Read every value below as a machine-learned estimate of what the stated method would give, not as a calculation or measurement. Some random noise has been added.

Estimated dopant segregation energy for one Pd atom in an interstitial position at the junction of YGe (CrB type) and SiGe(110) (remark: an idealized interface) (ML-r2SCAN): -1.6 eV.
For the interface segregation energy (referenced to the dopant inside the semiconductor, negative if the best interface site attracts it) of Sc at an interstitial site where Sc meets Ge(001) (remark: an idealized interface), ML-r2SCAN yields about -1.0 eV.
Within ML-r2SCAN, the segregation energy (minimum dopant energy over interface sites minus its energy within the semiconductor) for Sn substituting for Ge at the interface of Ge(111) with an overlayer of Os (remark: an idealized interface) comes to 0.0 eV.
This section concerns As occupying one Si site at the SiGe(110) face beneath a layer of Cu (remark: an idealized interface), whose segregation energy per atom (most stable interface position minus a position inside the semiconductor) in ML-r2SCAN is -1.25 eV.
Note on an extra Cu atom between lattice sites at the interface of Si(110) with an overlayer of YRh5 (remark: an idealized interface): bulk-to-interface segregation energy with ML-r2SCAN is -0.8 eV.
Entry for Cl at an interstitial site at the NiSi2 (fluorite type)/Si(110) interface (remark: an idealized interface): ML-r2SCAN dopant segregation energy = -1.8 eV.
